Machine-learning estimates, not calculations

Within ML-predicted r²SCAN+rVV10, the Pd(100) (Fm-3m)/RuSb2(101) (Pnnm) interface (remark: this method failed a lab check: work of separation) is found to have an ideal work of separation (W_sep) of 3 J m⁻². Within ML-predicted r²SCAN+rVV10, the SrCaSn(100) (Pnma)/AlN(11-20) (P6_3mc) interface is found to have an ideal work of separation (W_sep) of 1 J m⁻². Sb(0001) on TiC(110) (rock salt structure) was studied in ML-predicted r²SCAN+rVV10 (remark: this method has passed no lab check, and failed one on pairs that react), where its separation work equals 1.6 J m⁻². the PtSe2(0001) (P-3m1)/HfB2(0001) (P6/mmm) interface was studied in ML-predicted r²SCAN+rVV10, where its ideal work of separation (W_sep) equals 2.7 J m⁻². Fm-3m CoSi2(111) on P63/mmc InGaO3(0001) was studied in ML-predicted r²SCAN+rVV10 (remark: this method failed a lab check: work of separation), where its ideal work of separation (W_sep) equals 1.8 J m⁻². the MoB(001) (I4_1/amd)/TaB2(0001) (P6/mmm) interface was studied in ML-predicted r²SCAN+rVV10, where its ideal work of separation (W_sep) equals 5.6 J m⁻². I-42d CuAlTe2(001) on C2/m BaBiO3(10-1) was studied in ML-predicted r²SCAN+rVV10, where its ideal work of separation (W_sep) equals 1 J m⁻². Within ML-predicted r²SCAN+rVV10, the CuI(110) (F-43m)/HgI2(001) (P4_2/nmc) interface is found to have an ideal work of separation (W_sep) of 0.1 J m⁻². P63/mmc CrSb(0001) on Fd-3m SrPd2(111) was studied in ML-predicted r²SCAN+rVV10, where its ideal work of separation (W_sep) equals 1.7 J m⁻². Within ML-predicted r²SCAN+rVV10, Fm-3m Cs2TeBr6(111) on P-3m1 CaI2(0001) is found to have an ideal work of separation (W_sep) of 0.2 J m⁻². Within ML-predicted r²SCAN+rVV10, the AuZn(100) (Pm-3m)/MoB2(10-14) (R-3m) interface is found to have an ideal work of separation (W_sep) of 3 J m⁻². Within ML-predicted r²SCAN+rVV10, the Co2Si(001) (Pnma)/NbIr(101) (P4/mmm) interface is found to have an ideal work of separation (W_sep) of 4.5 J m⁻². Within ML-predicted r²SCAN+rVV10, Fm-3m Ni(110) on P63/mmc Ru2B3(10-10) is found to have an ideal work of separation (W_sep) of 4.3 J m⁻². Within ML-predicted r²SCAN+rVV10, the V2GaC(0001) (P6_3/mmc)/Nb5Si3(101) (I4/mcm) interface is found to have an ideal work of separation (W_sep) of 4.9 J m⁻². Within ML-predicted r²SCAN+rVV10, the YPd3(100) (Pm-3m)/LaZn(110) (Pm-3m) interface is found to have an ideal work of separation (W_sep) of 3.2 J m⁻². Within ML-predicted r²SCAN+rVV10, Fm-3m La(100) on Pm-3m BaSnO3(100) (remark: this method failed a lab check: work of separation) is found to have an ideal work of separation (W_sep) of 3.3 J m⁻². the HfGe2(021) (Cmcm)/Te3SeO8(001) (P-1) interface was studied in ML-predicted r²SCAN+rVV10 (remark: this method failed a lab check: work of separation), where its ideal work of separation (W_sep) equals 0.4 J m⁻². Within ML-predicted r²SCAN+rVV10, the Mg(0001) (P6_3/mmc)/NbAs2(20-1) (C2/m) interface is found to have an ideal work of separation (W_sep) of 1.9 J m⁻². the Pt6Si5(001) (P2_1/m)/4H SiC(10-10) interface was studied in ML-predicted r²SCAN+rVV10 (remark: this method failed a lab check: work of separation), where its ideal work of separation (W_sep) equals 3.3 J m⁻². the PbTi3O7(001) (P2_1/m)/Ba2PCl(10-14) (R-3m) interface was studied in ML-predicted r²SCAN+rVV10, where its ideal work of separation (W_sep) equals 1 J m⁻². the MoO2(010) (P2_1/c)/MnPt(001) (P4/mmm) interface was studied in ML-predicted r²SCAN+rVV10, where its ideal work of separation (W_sep) equals 2.5 J m⁻². the GdSb(100) (Fm-3m)/CaBr2(100) (Pnnm) interface was studied in ML-predicted r²SCAN+rVV10 (remark: this method failed a lab check: work of separation), where its ideal work of separation (W_sep) equals 0.6 J m⁻². Within ML-predicted r²SCAN+rVV10, the VNi3(101) (I4/mmm)/CaCl2(110) (Pnnm) interface (remark: this method failed a lab check: work of separation) is found to have an ideal work of separation (W_sep) of 0.8 J m⁻². Within ML-predicted r²SCAN+rVV10, the MoO2(100) (P4_2/mnm)/SiO2(10-11) (P3_221) interface (remark: this method failed a lab check: work of separation) is found to have an ideal work of separation (W_sep) of 2.1 J m⁻².